Bi5Se4Sn (space group P4bm, #100) by ML-r²SCAN -> cohesive energy (E_coh) 2.75 eV atom⁻¹
AgLa3Mg3Zr (space group P4/mmm, #123) by ML-r²SCAN -> cohesive energy (E_coh) 3.27 eV atom⁻¹
Ag15Au18Bi3Fe2In2 (space group Immm, #71) by ML-r²SCAN -> cohesive energy (E_coh) 3.18 eV atom⁻¹
InIr3N (space group Pm-3m, #221) by ML-r²SCAN -> cohesive energy (E_coh) 5.54 eV atom⁻¹
Al3CuGe5Ni3 (space group R3m, #160) by ML-r²SCAN -> cohesive energy (E_coh) 4.25 eV atom⁻¹
BaGeSc (space group P-1, #2) by ML-r2SCAN+rVV10 -> cohesive energy (E_coh) 4.14 eV atom⁻¹
Ba2FO3Y (space group P4/nmm, #129) by ML-r²SCAN -> cohesive energy (E_coh) 5.97 eV atom⁻¹
AlO10RhSr4 (space group P4/mmm, #123) by ML-r²SCAN -> cohesive energy (E_coh) 5.14 eV atom⁻¹
AlIn5 (space group I4/mcm, #140) by ML-r²SCAN -> cohesive energy (E_coh) 2.51 eV atom⁻¹
Mo2Se5 (space group R-3m, #166) by ML-r2SCAN+rVV10 -> cohesive energy (E_coh) 4.05 eV atom⁻¹
cadmium zirconate (space group R-3, #148) by ML-r²SCAN -> cohesive energy (E_coh) 5.80 eV atom⁻¹
In2LaY2Zn4 (space group C2/m, #12) by ML-r²SCAN -> cohesive energy (E_coh) 3.03 eV atom⁻¹
BSnZr3 (space group Cmcm, #63) by ML-r²SCAN -> cohesive energy (E_coh) 5.94 eV atom⁻¹
MoRh9Sc2 (space group P-4m2, #115) by ML-r²SCAN -> cohesive energy (E_coh) 5.76 eV atom⁻¹
CeSbTe (space group P4/nmm, #129) by ML-r2SCAN+rVV10 -> cohesive energy (E_coh) 4.65 eV atom⁻¹
CaNbO6Sb (space group P-31c, #163) by ML-r²SCAN -> cohesive energy (E_coh) 5.65 eV atom⁻¹
Al6Rh2Ru (space group C2/m, #12) by ML-r²SCAN -> cohesive energy (E_coh) 5.12 eV atom⁻¹
Nb2NiRhV2 (space group Amm2, #38) by ML-r²SCAN -> cohesive energy (E_coh) 5.64 eV atom⁻¹
Ag2CaSb4Y (space group P4mm, #99) by ML-r2SCAN+rVV10 -> cohesive energy (E_coh) 3.63 eV atom⁻¹
Mo5Ta2V (space group I4/mmm, #139) by ML-r²SCAN -> cohesive energy (E_coh) 6.28 eV atom⁻¹
Al2Zr3Te6 (space group C2/m) by ML-r²SCAN -> cohesive energy (E_coh) 4.22 eV atom⁻¹
Se5TiY2 (space group Pnma, #62) by ML-r²SCAN -> cohesive energy (E_coh) 5.05 eV atom⁻¹
CoNiSn4Y2 (space group Pm, #6) by ML-r²SCAN -> cohesive energy (E_coh) 4.31 eV atom⁻¹
AuCr2Rh2 (space group P4/mbm, #127) by ML-r²SCAN -> cohesive energy (E_coh) 4.34 eV atom⁻¹